At the ML-DFT (r2SCAN) level, amorphous Fe69In12P19 (remark: a learned potential made the glass) shows an average number of nearest neighbors per atom of 11.7. According to ML-r2SCAN+rVV10, amorphous P-Te-S (23 at.% Te and 19 at.% S, balance P) (remark: a learned potential made the glass) has an average number of nearest neighbors per atom of 2.7. At the ML-r2SCAN+rVV10 level, amorphous As8Sb5Ba64Se23 (remark: a learned potential made the glass) shows an average number of nearest neighbors per atom of 7.2. At the ML-DFT (r2SCAN) level, amorphous Nb42Ti48Ni10 (remark: a learned potential made the glass) shows an average number of nearest neighbors per atom of 12.5. At the ML-DFT (r2SCAN) level, amorphous W53Co40Fe7 (remark: a learned potential made the glass) shows an average number of nearest neighbors per atom of 12.6. According to ML-r2SCAN+rVV10, amorphous Se-Sb-S (39 at.% Sb and 20 at.% S, balance Se) (remark: a learned potential made the glass) has an average number of nearest neighbors per atom of 2.5. According to ML-DFT (r2SCAN), amorphous Fe-P-B (26 at.% P and 3 at.% B, balance Fe) (remark: a learned potential made the glass) has an average number of nearest neighbors per atom of 11.8. At the ML-r2SCAN+rVV10 level, amorphous Si:H (48 at.% H, density 2.170 g/cm³) (remark: a learned potential made the glass; the potential biases the coordination) shows an average number of nearest neighbors per atom of 4.0. According to ML-r2SCAN+rVV10, amorphous Si56Se44 (remark: a learned potential made the glass) has an average number of nearest neighbors per atom of 3.1. According to ML-r2SCAN+rVV10, amorphous Ti-N (49 at.% N, balance Ti, density 2.775 g/cm³) (remark: a learned potential made the glass; the potential biases the coordination) has an average number of nearest neighbors per atom of 5.1. According to ML-DFT (r2SCAN), amorphous Fe71P6B23 (remark: a learned potential made the glass) has an average number of nearest neighbors per atom of 12.0. According to ML-DFT (r2SCAN), amorphous W-Fe-Ta (42 at.% Fe and 14 at.% Ta, balance W) (remark: a learned potential made the glass) has an average number of nearest neighbors per atom of 12.7.